Wherever a method is named below, the value is a machine-learned estimate of what it would give, not a calculation or measurement. Some random noise has been added.

As for a pair of adjacent defects in bulk 2H-MoS2 comprising Pt on the Mo sublattice and an extra Pd atom between lattice sites, the neutral-pair binding energy (positive when the pair is more stable than its separate neutral parts) with ML-HSE06 comes out at about 1.4 eV.
For a vacancy left by a missing O atom paired with the Ni interstitial at nearest-neighbour distance in TiO2 (I41/amd), the ML-HSE06 complex binding energy (sum of the two neutral formation energies minus that of the neutral pair) is 0.56 eV.
Applied to monolayer WSe2 with the Cl-on-Se substitution sitting right next to the C_W substitutional defect, ML-HSE06 gives the pair binding strength (energy by which the neutral pair lies below its separate neutral constituents) as about 2.3 eV.
When a single Sb atom replacing O and the vanadium interstitial in adjacent positions in the α-Al2O3 lattice is treated with ML-HSE06, the pair stabilization energy (energy saved by combining two neutral defects into a neutral complex) is about 4.9 eV.
The ML-HSE06 result for the association energy (energy released on pairing, with all species neutral) of substitutional Mg on the La site paired with the Al interstitial at nearest-neighbour distance in LaAlO3 (R-3c) is about 7.2 eV.
Note on zinc-blende GaP containing interstitial Nb and the O-on-P substitution as nearest neighbours (remark: all defects neutral): defect-defect binding energy with ML-HSE06 is about 1.5 eV.
Estimated pair binding energy for Cu at a site normally held by W immediately neighbouring the N_Se substitutional defect in WSe2 (P63/mmc) (remark: all defects neutral) (ML-HSE06): about 0.1 eV.
ML-HSE06 predicts the pair binding energy (neutral charge states, negative if unbound) for a complex of the Au_Sr substitutional defect and C on the Ti sublattice at nearest-neighbour separation in tetragonal SrTiO3 to be 0.8 eV.
For a system consisting of one N atom in place of a host O atom and one Ru atom in an interstitial position in adjacent positions in the anatase TiO2 lattice, the ML-HSE06 binding energy (drop in energy from two distant neutral defects to one neutral pair) is 3.0 eV.
Estimated binding energy for an extra Ni atom between lattice sites and the Zn interstitial side by side in wurtzite GaN (remark: all defects neutral) (ML-HSE06): 1.8 eV.
